compound  functional  remark  predicted Tauc-plot optical bandgap [eV]
amorphous Al44Ca30Hf14Sc12 oxide  ML-r²SCAN with HSE06's shift  a learned potential made the glass; this method failed a lab check  5.73